Output of a DFT surrogate for materials that may not exist (not simulated directly):

ML-r2SCAN+rVV10 with HSE06 band edges run on CdGaSbSe (R3m), C on Sb's site, in the growth that favours it most (remark: further charges may be stable) finished: energy of defect formation with the Fermi level at the gap centre = 2.4 eV
an ML model of the study of a defect (r2SCAN+rVV10, against HSE06's band edges) run on InAs (P63mc, no. 186), silver in an interstitial position (Ag_i) (remark: further charges may be stable) finished: defect formation enthalpy at mid-gap EF under the growth conditions most favourable to the defect = 0.8 eV
ML-r2SCAN with HSE06 band edges run on Ag2ZnGeS4 (I-4, no. 82), substitutional lithium on the zinc site (Li_Zn), at the allowed chemical potentials that minimize its formation energy (remark: further charges may be stable) finished: energy of defect formation with the Fermi level at the gap centre = 0.0 eV
an ML model of the study of a defect (r2SCAN, against HSE06's band edges, with one trapped carrier's self-interaction removed) run on CaSnO3 (Pnma, no. 62), substitutional lithium on the calcium site (Li_Ca) (remark: further charges may be stable) finished: defect formation enthalpy at mid-gap EF under the growth conditions most favourable to the defect = 1.1 eV